Calculated results with some random noise added

Co migration by the interstitial mechanism in Ga2O3 (space group C2/m) (β-phase, charge +3) was studied in approximate HSE06 (remark: r2SCAN's barrier changed by -0.31 eV from the smaller supercell to the larger, so it may not be converged in the cell's size; At the highest saddle the closed shell isn't the lowest electronic state; If the spin changes on the way, to 4 unpaired electrons, the barrier in r2SCAN in the smaller cell could be as low as 1.05 eV; In r2SCAN, in the smaller cell, this record's own spin lies at only 0.96 eV at the highest saddle of the path with 4 unpaired electrons; If the spin changes on the way, to 2 unpaired electrons, the barrier in r2SCAN could be as low as 0.83 eV; If the spin changes on the way, to 2 unpaired electrons, the barrier in HSE06 could be as low as 0.78 eV; In r2SCAN, in the smaller cell, this record's own spin lies at only 0.80 eV at the highest saddle of the path with 2 unpaired electrons), where its diffusion barrier (along [0 1 0]) equals 1.79 eV.